Estimates, from a fitted model

# ML-estimated thermal conductivity k [W/(m K)]; ML-estimated highest phonon frequency [cm⁻¹]; ML-estimated melting temperature T_m [kelvin]
Rh₁₂Tm₂As₇ 5.6 290 1656
AgV₂S₄ 1.21 410 1359
I3Sc 1.24 250 1009
BeKAs 10.8 610 1352
MnMg₂Ca₂Si₄S₁₄ 1.43 580 1220
Rb₄BaSb₁₂ 0.65 200 923
LaBaP₂ 1.68 310 1864
Zn0.8Be0.2O 13.7 740 1989